Surrogate-model predictions

ML-estimated r²SCAN+rVV10 gives LaAsTe(001) on top of SrHfO3(010) a work of separation of 1.44 J m-2.
ML-estimated r²SCAN+rVV10 predicts that Zr2Ni(211) on top of Ag(100) has a work of separation of 2.8 J m-2.
ML-estimated r²SCAN+rVV10 predicts that the Pt(001)/NiGe(011) interface (remark: this method has passed no lab check, and failed one on pairs that react) has a work of separation of 3.71 J m-2.
ML-estimated r²SCAN+rVV10 gives Nb3Sn(111) on top of body-centered cubic W(111) a work of separation of 5.85 J m-2.
ML-estimated r²SCAN+rVV10 predicts that the TiN(001)/BeO(10−10) interface (remark: this method failed a lab check: a work of adhesion's change between two substrates) has a work of separation of 0.74 J m-2.
ML-estimated r²SCAN+rVV10 gives SrTe(100) on top of YPtSb(100) a work of separation of 1.26 J m-2.
ML-estimated r²SCAN+rVV10 gives I4/mmm SrGa4(103) on P6/mmm BaAg5(10-10) a work of separation of 1.46 J m-2.
ML-estimated r²SCAN+rVV10 predicts that PdCoO2(01-12) on top of cubic CdS(100) (remark: this method failed a lab check: work of separation) has a work of separation of 1.27 J m-2.
ML-estimated r²SCAN+rVV10 predicts that NbSe2(0001) on top of CuBS2(110) (remark: this method failed a lab check: work of separation) has a work of separation of 0.3 J m-2.
ML-estimated r²SCAN+rVV10 gives Nb5Se4(100) on top of BaTe2(112) (remark: this method failed a lab check: work of separation) a work of separation of 0.67 J m-2.
ML-estimated r²SCAN+rVV10 predicts that Zr3GeO8(001) on top of ScNbO4(110) has a work of separation of 1.36 J m-2.
ML-estimated r²SCAN+rVV10 predicts that hexagonal Co(0001) on top of Cu2SiS3(010) (remark: this method failed a lab check: work of separation) has a work of separation of 2.04 J m-2.